Machine-learning estimates, not calculations

{"formula": "hafnia (HfO₂)", "sg": "Pca2₁", "case": "Seᵢ diffusion, polar orthorhombic, net charge 0", "xc": "surrogate r2SCAN", "migration barrier [eV]": 1.16}
{"formula": "silicon carbide (SiC)", "sg": "P6₃mc", "case": "vacancy-assisted diffusion of substitutional Ti on Si sites, 4H, doubly negative", "xc": "ML-HSE06", "migration barrier [eV]": 4.05}
{"formula": "boron arsenide (BAs)", "sg": "F4̄3m", "case": "vacancy-assisted diffusion of substitutional Hf on B sites, zinc-blende, singly negative", "xc": "ML-HSE06", "migration barrier [eV]": 3.73}
{"formula": "magnesia (MgO)", "case": "Bᵢ diffusion, singly positive", "xc": "ML-r2SCAN", "migration barrier [eV]": 1.84}
{"formula": "YF3", "sg": "Pnma", "case": "As migration by the vacancy mechanism, orthorhombic, on F's site, paired with a vacancy of F, charge -1", "xc": "estimated r2SCAN", "migration barrier [eV]": 1.66}
{"formula": "zinc(II) selenide (ZnSe)", "case": "vacancy-assisted diffusion of substitutional Ta on Zn sites, net charge 0", "xc": "ML-predicted HSE06", "migration barrier [eV]": 1.74}
{"formula": "Si3N4", "sg": "P63/m", "case": "Ti migration by the interstitial mechanism, β-phase, charge 0", "xc": "surrogate r2SCAN", "migration barrier [eV]": 0.54}
{"formula": "indium(III) oxide (In₂O₃)", "sg": "Ia3̄", "case": "vacancy-assisted diffusion of substitutional Cu on In sites, bixbyite, net charge -4", "xc": "surrogate HSE06", "migration barrier [eV]": 1.89}
{"formula": "tungsten disulphide (WS₂)", "sg": "P6₃/mmc", "case": "Geᵢ diffusion, bulk 2H, net charge 0", "xc": "surrogate HSE06", "migration barrier [eV]": 0.82}
{"formula": "tungsten diselenide (WSe₂)", "sg": "P6₃/mmc", "case": "Moᵢ diffusion, bulk 2H, doubly positive", "xc": "estimated HSE06", "migration barrier [eV]": 1.34}
{"formula": "TaN", "sg": "P-6m2", "case": "In migration by the vacancy mechanism, WC-type, on N's site, paired with a vacancy of N", "xc": "estimated r2SCAN", "migration barrier [eV]": 5.29}
{"formula": "HfSiO4", "sg": "I41/amd", "case": "vanadium migration by the interstitial mechanism, zircon-type, charge 0", "xc": "ML-r2SCAN", "migration barrier [eV]": 0.84}
{"formula": "zinc sulphide (ZnS)", "sg": "F4̄3m", "case": "vacancy-assisted diffusion of substitutional N on S sites, zinc-blende, triply positive", "xc": "ML-predicted r2SCAN", "migration barrier [eV]": 1.68}
{"formula": "cadmium telluride (CdTe)", "case": "Fᵢ diffusion, singly positive", "xc": "ML-HSE06", "migration barrier [eV]": 1.13}
{"formula": "InP", "sg": "F-43m", "case": "Na migration by the vacancy mechanism, zinc-blende, on In's site, paired with a vacancy of In, charge -5", "xc": "ML-estimated HSE06", "migration barrier [eV]": 1.77}
{"formula": "aluminum oxide (Al₂O₃)", "sg": "R3̄c", "case": "Feᵢ diffusion, corundum, net charge +4", "xc": "ML-predicted r2SCAN", "migration barrier [eV]": 4.27}
{"formula": "lithium tantalate (LiTaO₃)", "sg": "R3c", "case": "Ptᵢ diffusion, rhombohedral, net charge 0", "xc": "ML-predicted r2SCAN", "migration barrier [eV]": 1.3}
{"formula": "yttrium aluminum garnet (Y₃Al₅O₁₂)", "sg": "Ia3̄d", "case": "Biᵢ diffusion, garnet, net charge +5", "xc": "ML-predicted r2SCAN", "migration barrier [eV]": 2}
{"formula": "GaSb", "sg": "F-43m", "case": "Ta migration by the vacancy mechanism, zinc-blende, on Ga's site, paired with a vacancy of Ga, charge -1", "xc": "ML-r2SCAN", "migration barrier [eV]": 1.85}
{"formula": "zinc telluride (ZnTe)", "case": "Beᵢ diffusion, doubly positive", "xc": "ML-HSE06", "migration barrier [eV]": 0.55}
{"formula": "cobalt (Co)", "sg": "P6₃/mmc", "case": "vacancy-assisted diffusion of substitutional C on Co sites, hcp", "xc": "ML-r2SCAN", "migration barrier [eV]": 1}
{"formula": "GaAs", "sg": "F-43m", "case": "O migration by the vacancy mechanism, zinc-blende, on As's site, paired with a vacancy of As, charge 0", "xc": "surrogate r2SCAN", "migration barrier [eV]": 2.58}
{"formula": "scandia (Sc₂O₃)", "sg": "Ia3̄", "case": "Taᵢ diffusion, bixbyite, net charge +5", "xc": "estimated r2SCAN", "migration barrier [eV]": 2.4}
{"formula": "copper(I) oxide (Cu₂O)", "sg": "Pn3̄m", "case": "Zrᵢ diffusion, cuprite, net charge 0", "xc": "ML-estimated r2SCAN", "migration barrier [eV]": 0.68}
{"formula": "yttria (Y₂O₃)", "sg": "Ia3̄", "case": "Cuᵢ diffusion, bixbyite, singly negative", "xc": "ML-estimated r2SCAN", "migration barrier [eV]": 1.28}
{"formula": "GaP", "sg": "F-43m", "case": "W migration by the interstitial mechanism, zinc-blende, charge +6", "xc": "estimated HSE06", "migration barrier [eV]": 2.58}
{"formula": "nickel disilicide (NiSi₂)", "sg": "Fm3̄m", "case": "vacancy-assisted diffusion of substitutional In on Si sites, fluorite-type", "xc": "estimated r2SCAN", "migration barrier [eV]": 2.18}
{"formula": "GeO2", "sg": "P42/mnm", "case": "S migration by the interstitial mechanism, rutile, charge 0", "xc": "ML-r2SCAN", "migration barrier [eV]": 0.8}
{"formula": "calcium fluoride (CaF₂)", "sg": "Fm3̄m", "case": "Sᵢ diffusion, fluorite-type, doubly positive", "xc": "estimated r2SCAN", "migration barrier [eV]": 1.24}
{"formula": "carbon (C)", "sg": "Fd3̄m", "case": "vacancy-assisted diffusion of substitutional Li on C sites, diamond-cubic, doubly negative", "xc": "surrogate r2SCAN", "migration barrier [eV]": 6.58}
{"formula": "titanium mononitride (TiN)", "case": "vacancy-assisted diffusion of substitutional H on Ti sites", "xc": "ML-r2SCAN", "migration barrier [eV]": 2.55}
{"formula": "HZO (HfZrO₄)", "sg": "Pc", "case": "Asᵢ diffusion, ordered ferroelectric, triply positive", "xc": "ML-predicted r2SCAN", "migration barrier [eV]": 1.98}